Estimates, from a fitted model

For each compound: ML-estimated melting temperature [kelvin]; ML-estimated formation enthalpy [eV/atom]; ML-estimated Young modulus [GPa]
Ca₂CoAu₄F₁₈: 674, -1.98, 33
AlTm₂₅O₃₉: 2554, -3.92, 180
Rb₉Mg₃Cr₂I₂₁: 744, -1.33, 17
Cd₀.₅₅Ba₀.₄₅F₂: 1270, -3.19, 65
antimony pentafluoride: 374, -2.26, 34
Ge₀.₈P₀.₂: 825, -0.01, 90
KPrCl₄: 936, -2.58, 29
Fe(ClO₃)₂: 466, -0.37, 32